ML estimates for real and hypothetical materials

When Sc3In4 [Immm] is calculated with ML-r²SCAN, the plasma frequency is 3.6 eV. We ran ML-r²SCAN on Al3Zn4In3GaIr [P-1] and found that its bulk modulus is 79 GPa. When SbCrBO6 [P42nm] (at 300 K) is calculated with ML-r²SCAN, the isotopically pure lattice thermal conductivity is 18 W/(m K). We ran ML-r²SCAN with HSE06 band edges on the interface between PtSn and GaP(100) (remark: this method failed a lab check) and found that its electron barrier is 1.3 eV.